Predictions of a model fitted to DFT for materials that may not exist

ML-r2SCAN gives Rh₉Ni₃Zn₁₂Hf in P4mm a plasma energy of 4.09 eV.

ML-r²SCAN+rVV10 predicts that Ga(010)/RuO₂(110) (remark: this method failed a lab check) has an ideal work of separation (W_sep) of 2.22 J/m2.

ML-r2SCAN predicts that the Mo₃La/a-SiO₂ interface (remark: a learned potential made the glass) has an unrelaxed work of separation of 2.01 J/m2.

ML-r²SCAN with hybrid band edges predicts that amorphous Ho0.8Mg0.2O1.4 on InSb (remark: a learned potential made the glass; this method failed a lab check; 4f levels left out) has an electron injection barrier of 2.95 eV.

ML-r2SCAN gives Co3ZnSi2 in P4/mmm a K0 of 219 GPa.

ML-LDA predicts that ordered Ta₃W₁.₅Mo₀.₅ in P2₁/m has a K0 of 254 GPa.

ML-r²SCAN+rVV10 gives RuAl(110) on MgF2(110) (rutile structure) (remark: this method failed a lab check) an ideal work of separation (W_sep) of 0.58 J/m2.

ML-HSE06 predicts that CaCu₃P₄O₁₄ in P2₁/c has an estimated electronic band gap of 4.03 eV.